Estimated by a model fitted to DFT

{"compound": "2H-tungsten diselenide", "system": "titanium substitutional on tungsten neighboring a niobium substitutional on tungsten (Ti_W–Nb_W)", "method": "ML-DFT-HSE06", "complex binding energy (> 0 is attractive) for (Nb_W-Ti_W)′ from Nb_W′ + Ti_W× [eV]": -0.07}
{"compound": "cubic niobium (Nb)", "space_group": "Im-3m, no. 229", "system": "vacancy-mediated tin diffusion on the niobium sublattice, bcc", "method": "ML-DFT-r2SCAN", "migration barrier [eV]": 1.04}
{"compound": "quartz-type germanium dioxide", "system": "tungsten substitutional on germanium neighboring a titanium substitutional on germanium (W_Ge–Ti_Ge)", "method": "ML-predicted DFT-HSE06", "remark": "shallow levels aren't counted", "charge-state transition level (+/0) referenced to the VBM [eV]": 3.51}
{"compound": "monoclinic zirconia", "space_group": "P21/c, no. 14", "system": "hydrogen interstitial neighboring a beryllium interstitial (H_i–Be_i)", "method": "estimated DFT-HSE06", "complex binding energy (> 0 is attractive) for Fermi level at the host's own trapped hole's level [eV]": -0.21}
{"compound": "cubic boron nitride (BN)", "space_group": "F-43m, no. 216", "system": "vacant nitrogen site neighboring a manganese substitutional on boron (Va_N–Mn_B)", "method": "ML-predicted DFT-HSE06", "complex binding energy (> 0 is attractive) for neutral pair from neutral constituents [eV]": 5.17}
{"compound": "alpha-beryllium oxide", "system": "silicon substitutional on beryllium neighboring a phosphorus substitutional on oxygen (Si_Be–P_O)", "method": "surrogate DFT-HSE06", "complex binding energy (> 0 is attractive) for (P_O-Si_Be)•••• from P_O•• + Si_Be•• [eV]": -1.55}
{"compound": "cubic gallium phosphide (GaP)", "space_group": "F-43m, no. 216", "system": "Ge_i diffusion, zinc-blende, +2 charge state", "method": "ML-estimated DFT-r2SCAN", "migration barrier [eV]": 1.27}
{"compound": "bixbyite indium oxide", "space_group": "Ia-3, no. 206", "system": "cobalt interstitial neighboring a lithium substitutional on indium (Co_i–Li_In)", "method": "surrogate DFT-HSE06", "remark": "shallow levels aren't counted", "charge-state transition level (+/0) referenced to the VBM [eV]": 1.73}
{"compound": "zinc-blende Si0.5Ge0.5", "system": "oxygen interstitial neighboring a manganese interstitial (O_i–Mn_i), ordered alloy structure", "method": "ML-estimated DFT-HSE06", "complex binding energy (> 0 is attractive) for (Mn_i-O_i)× from Mn_i× + O_i× [eV]": 0.48}
{"compound": "alpha-quartz SiO2", "space_group": "P3221", "system": "Re on Si's site next to a vacancy of Si", "method": "ML-estimated DFT-HSE06", "remark": "shallow levels aren't counted", "charge-state transition level (2+/+) referenced to the VBM [eV]": 0.99}
{"compound": "diamond cubic Si", "space_group": "Fd-3m", "system": "B on Si's site next to interstitial Li", "method": "estimated DFT-HSE06", "complex binding energy (> 0 is attractive) for neutral pair from neutral constituents [eV]": 1.48}
{"compound": "cubic scandium oxide (Sc2O3)", "space_group": "Ia-3, no. 206", "system": "vacancy-mediated lithium diffusion on the scandium sublattice, bixbyite, -5 charge state", "method": "ML-estimated DFT-r2SCAN", "migration barrier [eV]": 1.89}
{"compound": "rhombohedral lithium tantalate (LiTaO3)", "space_group": "R3c, no. 161", "system": "Mn_i diffusion, rhombohedral, neutral", "method": "estimated DFT-HSE06", "migration barrier [eV]": 0.96}
{"compound": "CuAu-I ordered InGaAs2", "space_group": "P-4m2", "system": "Nb on In's site next to Ta on Ga's site, an ordered alloy", "method": "estimated DFT-HSE06", "complex binding energy (> 0 is attractive) for (Nb_In-Ta_Ga)• from Nb_In× + Ta_Ga• [eV]": 0.23}
{"compound": "β-silicon nitride", "system": "native silicon interstitial neighboring an indium substitutional on silicon (Si_i–In_Si)", "method": "estimated DFT-HSE06", "complex binding energy (> 0 is attractive) for EF = Ev + Eg/2 [eV]": 1.44}
{"compound": "2H-molybdenum disulfide", "space_group": "P63/mmc, no. 194", "system": "vanadium interstitial neighboring a tantalum substitutional on molybdenum", "method": "surrogate DFT-HSE06", "complex binding energy (> 0 is attractive) for (Ta_Mo-vanadium_i)× from Ta_Mo′ + vanadium_i• [eV]": 0.59}